These calculated values have been blurred a little, so none is exact

ferroelectric orthorhombic HfO2, Si_{Hf}–Al_{Hf} complex by approximate HSE06 hybrid DFT (remark: the host may rearrange around Al_Hf–Si_Hf(+1)) => binding energy of the complex (positive means attraction) for Al_{Hf}× + Si_{Hf}• ⇌ (Al_{Hf}-Si_{Hf})• 0.85 eV
InGaZnO4 (P2/m), vanadium migration by the interstitial mechanism, ordered crystalline, charge +2, unpaired electrons: 3 by approximate HSE06 hybrid DFT (remark: In r2SCAN a form with the displaced host atom further from the guest, or the host further rearranged, lies up to 0.3 eV below the lowest compact form; At the lowest form or the saddle a carrier is only weakly bound, and spreads over much of the supercell) => migration barrier along [0 1 0] 0.8 eV
wurtzite AlN (P63mc), C on N's site next to interstitial H by approximate HSE06 hybrid DFT => binding energy of the complex (positive means attraction) for C_{N}′ + H_{i}′ ⇌ (C_{N}-H_{i})′′ -0.99 eV